Machine-learning estimates, not calculations

crystal & space group & case & functional & remark & result \\
\hline
anatase TiO2 & I41/amd & Nb on Ti's site next to P on Ti's site & estimated HSE06 & shallow levels aren't counted & (+2/0) thermodynamic transition level above the valence band edge 3.56 eV \\
α-quartz GeO2 & P3121 & Cu on Ge's site next to interstitial F & surrogate HSE06 & - & pair binding energy (Cu_Ge^{-1} + F_i^{-1} -> (Cu_Ge-F_i)^{-2}, energy cost of separating the pair) 0.07 eV \\
AlN & - & Li_i–P_Al center & estimated HSE06 & shallow levels aren't counted & (-1/-2) thermodynamic transition level above the valence band edge 5.52 eV \\
Ga2O3 & C2/m & Fe migration by the interstitial mechanism, β-phase, charge 0 & surrogate r2SCAN & - & migration barrier 0.15 eV \\
bixbyite In2O3 & - & V_In–V_In center & ML-HSE06 & shallow levels aren't counted & (-1/-3) thermodynamic transition level above the valence band edge 2.29 eV \\
AlAs & - & Mo_Al–Mn_Al center & ML-HSE06 & shallow levels aren't counted & (+2/+1) thermodynamic transition level above the valence band edge 0.18 eV \\
corundum (Al2O3) & - & Ge_Al–Cl_O center & estimated HSE06 & shallow levels aren't counted & (-1/-2) thermodynamic transition level above the valence band edge 7.34 eV \\
GaAs & - & Zn_Ga–Ti_Ga center & ML-estimated HSE06 & shallow levels aren't counted & (0/-1) thermodynamic transition level above the valence band edge 0.97 eV \\
α-quartz SiO2 & - & V_Si–Mg_Si center & ML-estimated HSE06 & - & pair binding energy (Mg_Si^{-2} + V_Si^{-2} -> (Mg_Si-V_Si)^{-4}, energy cost of separating the pair) -1.12 eV \\
4H-SiC & - & Sc_Si–S_Si center & ML-estimated HSE06 & shallow levels aren't counted & (+1/0) thermodynamic transition level above the valence band edge 2.31 eV \\
monoclinic HfO2 & P21/c & Lu on Hf's site next to interstitial Ni & ML-HSE06 & - & pair binding energy (Lu_Hf^{-1} + Ni_i^{-1} -> (Lu_Hf-Ni_i)^{-2}, energy cost of separating the pair) 0.04 eV \\
rhombohedral LaAlO3 & R-3c, No. 167 & Ta_La–Cl_O center & ML-HSE06 & - & pair binding energy (Cl_O^{+1} + Ta_La^{-2} -> (Cl_O-Ta_La)^{-1}, energy cost of separating the pair) 0.96 eV \\
ZrO2 & P42/nmc & Ag migration by the interstitial mechanism, tetragonal, charge 0 & ML-estimated HSE06 & - & migration barrier 1.35 eV \\
Si & - & Ti_Si–Mn_Si center & ML-HSE06 & shallow levels aren't counted & (+1/0) thermodynamic transition level above the valence band edge 0.48 eV \\
GaN & - & C_i–Li_Ga center & ML-predicted HSE06 & - & pair binding energy (neutral pair from neutral constituents, energy cost of separating the pair) 4.93 eV \\
HfZrO4 & Pc, No. 7 & F_i–Cr_i center, chemically ordered alloy & estimated HSE06 & shallow levels aren't counted & (+2/+1) thermodynamic transition level above the valence band edge 2.32 eV \\
bulk 2H-WSe2 & - & Ti_i migration, charge state 0 & ML-estimated HSE06 & - & migration barrier 1.49 eV \\
zircon-type HfSiO4 & - & N_O–Cu_Si center & ML-predicted HSE06 & shallow levels aren't counted & (-1/-2) thermodynamic transition level above the valence band edge 2.95 eV \\
zinc blende SiGe & - & Fe_i–Cu_i center, chemically ordered alloy & surrogate HSE06 & - & pair binding energy (EF at the VBM, energy cost of separating the pair) -0.01 eV \\
InGaZnO4 & P2/m & B on Zn's site next to interstitial Be, an ordered alloy & ML-HSE06 & - & pair binding energy (B_Zn^{+1} + Be_i^{+2} + 2 e⁻ -> (B_Zn-Be_i)^{+1}, energy cost of separating the pair) 0.09 eV \\
GaP & - & F_i–Re_Ga center & ML-predicted HSE06 & shallow levels aren't counted & (0/-1) thermodynamic transition level above the valence band edge 1.31 eV \\
2H-MoS2 & - & Si_Mo–O_S center & ML-HSE06 & - & pair binding energy (EF at midgap, energy cost of separating the pair) 0.24 eV \\
InP & - & Ta_In–As_In center & ML-predicted HSE06 & - & pair binding energy (As_In^{+2} + Ta_In^{+2} -> (As_In-Ta_In)^{+4}, energy cost of separating the pair) -1.03 eV \\
2H-WS2 & - & C_i–Mg_W center & ML-predicted HSE06 & - & pair binding energy (Mg_W^{-1} + C_i^{+1} -> (Mg_W-C_i)^{0}, energy cost of separating the pair) 2.9 eV \\
h-BN & - & Zr_B–In_B center & estimated HSE06 & - & pair binding energy (In_B^{0} + Zr_B^{+1} -> (In_B-Zr_B)^{+1}, energy cost of separating the pair) 0.4 eV \\
wurtzite BeO & - & Sb_i migration, charge state +5 & ML-HSE06 & - & migration barrier 4.11 eV \\
ZnTe & - & Te_i–Se_Te center & estimated HSE06 & - & pair binding energy (EF at the CBM, energy cost of separating the pair) 0.36 eV \\
ZnO & - & Sb_Zn–In_Zn center & estimated HSE06 & - & pair binding energy (In_Zn^{+1} + Sb_Zn^{+1} -> (In_Zn-Sb_Zn)^{+2}, energy cost of separating the pair) -0.39 eV \\
tetragonal rutile SnO2 & - & Fe_i–S_O center & ML-estimated HSE06 & - & pair binding energy (S_O^{+2} + Fe_i^{+3} -> (S_O-Fe_i)^{+5}, energy cost of separating the pair) -1.06 eV \\
CuAu-I ordered InGaAs2 & P-4m2, No. 115 & As_i–Fe_In center, chemically ordered alloy & ML-estimated HSE06 & - & pair binding energy (EF at the CBM, energy cost of separating the pair) 1.17 eV \\
beta-Si3N4 & P63/m & Mg on Si's site next to Nb on Si's site & estimated HSE06 & - & pair binding energy (neutral pair from neutral constituents, energy cost of separating the pair) 3.58 eV \\
cubic diamond (C) & - & defect pair of the fluorine interstitial and a substitutional vanadium atom & ML-HSE06 & - & pair binding energy (vanadium_C^{0} + F_i^{-1} -> (vanadium_C-F_i)^{-1}, energy cost of separating the pair) 1.06 eV \\